Values estimated by a neural network for materials that may not exist (not calculations).

[ML-r2SCAN+rVV10] Pd2HfO6 (C2/m): isochoric specific heat at 298 K = 0.331 J/(g K)
[ML-r²SCAN] BaMgSn2Se6 (Pm): isochoric specific heat at 298 K = 0.273 J/(g K)
[ML-r²SCAN] CaLaAl3O7 (calcium lanthanum aluminum oxide) (Cmm2, orthorhombic): isochoric specific heat at 298 K = 0.571 J/(g K)
[ML-r²SCAN] Ca9O2F14 (P-3, trigonal): isochoric specific heat at 298 K = 0.827 J/(g K)
[ML-r²SCAN] YSc3O6 (Pca21): isochoric specific heat at 298 K = 0.604 J/(g K)
[ML-r2SCAN+U] Ca7NiOs2O12 (calcium nickel osmium oxide) (R32, rhombohedral): isochoric specific heat at 298 K = 0.487 J/(g K)
[ML-r2SCAN+rVV10] Ba3MgS4 (barium magnesium sulfide) (Cmmm, orthorhombic): isochoric specific heat at 298 K = 0.336 J/(g K)
[ML-r²SCAN] Hf2OsSi2 (P4/mbm): isochoric specific heat at 298 K = 0.185 J/(g K)
[ML-r²SCAN] Ag3PS3 (R3c): isochoric specific heat at 298 K = 0.354 J/(g K)
[ML-r2SCAN+rVV10] CoS2C2N2 (C2/m, monoclinic): isochoric specific heat at 298 K = 0.727 J/(g K)
[ML-r2SCAN+rVV10] BiCu3O8Se2Cl francisite: isochoric specific heat at 298 K = 0.411 J/(g K)
[ML-r2SCAN+rVV10] Pd2SnO6 (palladium tin oxide) (C2/m, monoclinic): isochoric specific heat at 298 K = 0.374 J/(g K)
[ML-r2SCAN+rVV10] NaKPH (P3m1, trigonal): isochoric specific heat at 298 K = 0.888 J/(g K)
[ML-r²SCAN] CaCdHf2O6 (calcium cadmium hafnium oxide) (R3, rhombohedral): isochoric specific heat at 298 K = 0.329 J/(g K)
[ML-r2SCAN+rVV10] NaSr2AlS4 (P21/m): isochoric specific heat at 298 K = 0.508 J/(g K)
[ML-r2SCAN+rVV10] Ge3Te12Pb10S (C2, monoclinic): isochoric specific heat at 298 K = 0.165 J/(g K)
[ML-r²SCAN] ScAg3S3 (R-3): isochoric specific heat at 298 K = 0.350 J/(g K)
[ML-r2SCAN+rVV10] SnBa3SbP5 (C2/c, monoclinic): isochoric specific heat at 298 K = 0.287 J/(g K)
[ML-r²SCAN] WInO2 (tungsten indium oxide) (R-3m, rhombohedral): isochoric specific heat at 298 K = 0.247 J/(g K)
[ML-r²SCAN] ScNaSeS (Cm, monoclinic): isochoric specific heat at 298 K = 0.518 J/(g K)
[ML-r²SCAN] La4Al2S9 (P21/c): isochoric specific heat at 298 K = 0.381 J/(g K)
[ML-r²SCAN] YbLiO2 (ytterbium lithium oxide) (R-3m, rhombohedral): isochoric specific heat at 298 K = 0.389 J/(g K)
[ML-r²SCAN] Bi3Ag6V2Li6Sb3O26 (P2/c, monoclinic): isochoric specific heat at 298 K = 0.413 J/(g K)
[ML-r2SCAN+U] Sr2YGaO5 (strontium yttrium gallium oxide) (Pnn2, orthorhombic): isochoric specific heat at 298 K = 0.448 J/(g K)
[ML-r²SCAN] SrCd2MoSO9 (P21/c): isochoric specific heat at 298 K = 0.441 J/(g K)
[ML-r2SCAN+rVV10] K2P3 (potassium phosphide) (Fmmm, orthorhombic): isochoric specific heat at 298 K = 0.670 J/(g K)
[ML-r²SCAN] Sc7Ga21RuPt3 intermetallic (C2/m, monoclinic): isochoric specific heat at 298 K = 0.306 J/(g K)
[ML-r2SCAN+rVV10] Sr6PdSe5 (strontium palladium selenide) (C2/m, monoclinic): isochoric specific heat at 298 K = 0.282 J/(g K)
[ML-r²SCAN] CoTaP2O12S (Cc, monoclinic): isochoric specific heat at 298 K = 0.515 J/(g K)
[ML-r²SCAN] ZrSbS2O2F (P-1, triclinic): isochoric specific heat at 298 K = 0.443 J/(g K)
[ML-r2SCAN+rVV10] IrCs2OI5 (Cmcm, orthorhombic): isochoric specific heat at 298 K = 0.192 J/(g K)
[ML-r²SCAN] KCr5S8 (potassium chromium sulfide) (C2/m, monoclinic): isochoric specific heat at 298 K = 0.554 J/(g K)